None of the values below was calculated or measured; each is a machine-learned estimate of what the named method would yield. Some random noise has been added.

Here the best-site segregation energy (interface minus semiconductor interior) for a single Co interstitial sitting between the Nb5Si3 (relaxed from COD 1528784) film and the Ge(111) surface (remark: an idealized interface) is given by ML-estimated r²SCAN as -2.2 eV.
[ML-estimated r²SCAN] The segregation energy per atom (most stable interface position minus a position inside the semiconductor) for one F atom in an interstitial position at the Si(100) face beneath a layer of Hf0.6Mg0.4O1.6 (remark: an idealized interface; a learned potential made the glass) is about -1.66 eV.
Entry for a substitutional Be atom in the interfacial region of TiO2/Ge(100) (remark: an idealized interface; a learned potential made the glass): ML-estimated r²SCAN bulk-to-interface transfer energy (dopant energy at the best interface site minus that in the semiconductor) = -1.7 eV.
Turning to substitutional Se on the Ge site at the Ge(100) face beneath a layer of TiO2 (remark: an idealized interface; a learned potential made the glass), the ML-estimated r²SCAN segregation energy per atom (most stable interface position minus a position inside the semiconductor) amounts to about -1.6 eV.
Property: segregation energy (dopant energy at the best interface site minus that inside the semiconductor); system: Mg on the Ge sublattice sitting between the ZrVSi film and the Ge(110) surface (remark: an idealized interface); ML-estimated r²SCAN value: -2.19 eV.
If you need the interfacial dopant segregation energy for Bi substituting for Si placed at the Y0.8Sr0.2O1.4-on-Si(100) interface (remark: an idealized interface; a learned potential made the glass), ML-estimated r²SCAN gives -0.4 eV.
In ML-estimated r²SCAN, the interfacial dopant segregation energy associated with Y on Ge(100) with the Ta interstitial at the interface (remark: an idealized interface) is about -3.34 eV.
Modelling Ge at a site normally held by Si at the interface between PtGe2 (CaCl2 type) and Si(100) (remark: an idealized interface) with ML-estimated r²SCAN, one finds that the minimum segregation energy (interface minus semiconductor interior, at the most favourable site) is 0.1 eV.
ML-estimated r²SCAN | an interface between Hf (hcp) and Si(100) containing substitutional Bi on the Si site (remark: an idealized interface) | interfacial segregation energy (energy at the preferred interface site, taking the semiconductor interior as zero) | -1.24 eV
For reference, the ML-estimated r²SCAN segregation energy (minimum dopant energy over interface sites minus its energy within the semiconductor) for an extra Ag atom between lattice sites at an interface site in the Li (bcc)/SiGe(100) stack (remark: an idealized interface) is -2.4 eV.
Evaluating the segregation energy per dopant atom for Fe at an interstitial site placed at the WGe2-on-Ge(111) interface (remark: an idealized interface) with ML-estimated r²SCAN gives about -2.1 eV.
Entry for the Li_i defect where Pb meets SiGe(110) (remark: an idealized interface): ML-estimated r²SCAN dopant segregation energy (positive if the dopant prefers the semiconductor interior to every interface site) = -0.7 eV.
The best-site segregation energy (interface minus semiconductor interior) obtained with ML-estimated r²SCAN for the Sc_i defect at the boundary between SiGe(110) and a film of ErAu (remark: an idealized interface) is -1.7 eV.
For a single Be atom replacing Si located at the Si(100)/Al0.6Nd0.4O1.5 boundary (remark: an idealized interface; a learned potential made the glass), we find the ML-estimated r²SCAN segregation energy (dopant energy at the best interface site minus that inside the semiconductor) to be -1.63 eV.
The ML-estimated r²SCAN prediction for the segregation energy per atom (most stable interface position minus a position inside the semiconductor) of an interface between Pd3B (relaxed from COD 1511295) and Si(100) containing interstitial H (remark: an idealized interface) is -1.3 eV.
